# Properties predicted by machine learning for real and hypothetical materials

Calculations on amorphous Sb25Si9Te49P17 with ML-r²SCAN+rVV10 (remark: a learned potential made the glass) yield an elastic modulus of 21.7 GPa.

Calculations on amorphous SiBC:H (67 at.% Si, 13 at.% B, 9 at.% C and 11 at.% H, density 2.402 g/cm³) with ML-r²SCAN+rVV10 (remark: a learned potential made the glass) yield an elastic modulus of 131 GPa.

Calculations on amorphous ZrH (atomic ratio Zr:H = 74:26, density 2.329 g/cm³) with ML-r²SCAN+rVV10 (remark: a learned potential made the glass) yield an elastic modulus of 88 GPa.

With ML-r²SCAN+rVV10, we obtain for amorphous Al–Si–Ta–O (13.3 at.% Al, 12.3 at.% Si, 8.5 at.% Ta and 65.9 at.% O) (remark: a learned potential made the glass) an elastic modulus of 84 GPa.

Calculations on amorphous MoN (atomic ratio Mo:N = 48:52) with ML-DFT (r2SCAN) (remark: a learned potential made the glass; the modulus is about 15% above a fully relaxed glass's) yield an elastic modulus of 207 GPa.

With ML-r²SCAN+rVV10, we obtain for amorphous Ge13As16Te71 (remark: a learned potential made the glass) an elastic modulus of 19.2 GPa.

With ML-r²SCAN+rVV10, we obtain for amorphous Cu74Y26 oxynitride with 39% N (remark: a learned potential made the glass) an elastic modulus of 86 GPa.

With ML-r²SCAN+rVV10, we obtain for amorphous Hf63Ta37 oxynitride with 31% N (remark: a learned potential made the glass) an elastic modulus of 153 GPa.